Approximate values: calculated results with some random noise added.

The approximate r2SCAN number for the energy barrier for three-dimensional migration of oxygen hopping between interstitial positions in CoSi2 (Fm-3m, fluorite-type) is 1.40 eV.
The energy barrier for three-dimensional migration that approximate r2SCAN assigns to helium hopping between interstitial positions in Y2O3 (Ia-3, bixbyite, charge state 0) is about 1.37 eV.
The predicted energy barrier for three-dimensional migration for boron hopping between interstitial positions in Y2O3 (Ia-3, bixbyite, charge state +3), using approximate r2SCAN, is about 2.30 eV.
When gold hopping between interstitial positions in SnO2 (P4_2/mnm, rutile, charge state +3) is treated with approximate HSE06, the E_mig along [0 0 1] is 1.35 eV.
For a system consisting of indium-vacancy-assisted migration of indium-site hafnium in In2O3 (Ia-3, bixbyite, charge state -2), the approximate r2SCAN energy barrier for three-dimensional migration is about 3.4 eV.
Next is germanium-vacancy-assisted migration of germanium-site zirconium in GeO2 (P4_2/mnm, rutile, charge state -4), where approximate HSE06 puts the E_mig along [1 1 0] at about 3.06 eV.
Approximate r2SCAN | aluminum-vacancy-assisted migration of aluminum-site germanium in Al2O3 (R-3c, corundum, charge state -2) | migration energy barrier E_m parallel to the (0 0 1) plane | 2.47 eV
